Estimates, from a fitted model

For each compound: ML-estimated lattice parameter a [Å]; ML-estimated elastic modulus [gigapascals]; ML-estimated highest zone-center phonon frequency [cm⁻¹]
cubic BiPd3 [Pm-3m]: 4.34 100 177
hexagonal LaI3O12 [P6_3/m]: 9.0 55 896
tetragonal LaCoNiO4 [I4/mmm]: 4.15 160 673
trigonal CsNa2YbP2O8 [P-3m1]: 6.5 90 1119
hexagonal Ba3HoB3S9 [P6_3cm]: 11.6 48 940
hexagonal GdBAu [P6_3mc]: 5.33 120 457
hexagonal Cs5Mg21S23 [P6_3/m]: 8.5 51 401
Suzuki-type Na6MgCl8: 9.3 32 252
tetragonal TbCu4.92Ga7.08 [I4/mmm]: 8.1 140 268
rhombohedral Al6P [R-3m]: 9.5 110 416
tetragonal ErSn2I5 [I4/mcm]: 8.9 25 145
hexagonal Nb2In0.49Sn0.51N [P6_3/mmc]: 3.26 210 559
hexagonal W2SnN [P6_3/mmc]: 3.24 210 569
cubic La21Sn7Ge12Au8 [Fm-3m]: 8.4 90 198
rhombohedral SrSn(BS3)2 [R-3]: 6.5 49 844
Ca4ZnMoO8 [I4/mmm]: 7.6 140 780
LaSi0.8Ni1.7P1.2 [I4/mmm]: 4.15 160 386
tetragonal Ba4Tl2Cu2PbO10 [I4/mmm]: 4.35 100 597
Nb0.85Co2.15 [P63/mmc]: 4.93 260 317
tetragonal Zr2FeAu5B2 [P4/mbm]: 8.7 150 478
rock-salt TmP: 5.59 160 237
Cd3B2Se6 [R-3c]: 9.8 36 782
cubic GaAg4 [P2_13]: 7.0 79 174
cubic NaMnRhO4 [Fd-3m]: 8.8 110 655
PH8BrN4 [P4/nbm]: 9.1 23 3582
tetragonal Ba2MnNbSc6 [I4/mmm]: 7.9 50 240
cubic CaNdEuTiO6 [Pm-3m]: 5.50 210 728
hexagonal Nd3W(FO2)3 [P6_3/m]: 8.3 150 840
CuSb2Tm [P4/nmm]: 4.22 74 186
Cu2SiSnS4 [P3121]: 5.54 76 504
Co3PdO [Pm-3m]: 3.64 160 429
trigonal Zr0.6Ti0.4Te2 [P-3m1]: 3.93 48 255